ML-r2SCAN meta-GGA predicts that the point defect V_Be^0 in rhombohedral Pd5Be4P (R-3m) (Be-rich) has a formation energy E_f of 0.59 eV.
ML-r2SCAN+U predicts that Na3MnGa3O8 (R-3m) has an electron effective mass of 1.85 mₑ.
ML-HSE06 on a learned potential's paths gives thulium diffusion via vacancies in triclinic La17TmBi6O36 (P1) (ion charge: -1, path: the easiest) a diffusion barrier of 2.56 eV.
ML-r2SCAN+rVV10 with HSE06 band edges predicts that HfS2(0001) on a CuGaSe2(101) substrate has a valence band offset of HfS2 with respect to CuGaSe2 of -1.06 eV.
ML-r2SCAN with HSE06 band edges gives an OsO2 contact on GaP(110) (remark: this method failed a lab check) an n-type Schottky barrier of 1.11 eV.
ML-r2SCAN meta-GGA predicts that rhombohedral CaYPd4Sn2 (R-3m) has a formation enthalpy of -0.78 eV per atom.
ML-r2SCAN+rVV10 with HSE06 band edges gives Pm-3m RuAl(100) on P41212 SiO2(001) (remark: this method failed a lab check) an n-type Schottky barrier of 3.35 eV.
ML-r2SCAN meta-GGA gives the orthorhombic Rb2Na2SiO4(100) surface (Pbca) a surface energy of 0.54 J m⁻².